Within ML-r2SCAN+rVV10, hexagonal NiSe6Ta2 [P63/mmc, hexagonal] is found to have a shear modulus of 22.4 GPa.